Estimates, from a fitted model

Columns: ML-estimated Young's modulus [GPa]; ML-estimated nanoindentation hardness [GPa]
Sr(HO)2: 48.4 2.54
Yb2Dy2Er2Si6S21: 67 3.21
LaMn4Sb12: 97 3.14
TiGe: 196 8.4
Cu3Se: 75 1.48
YbPdSi3: 132 7.5
GaBMo: 325 8.7
AsNiPt: 105 2.96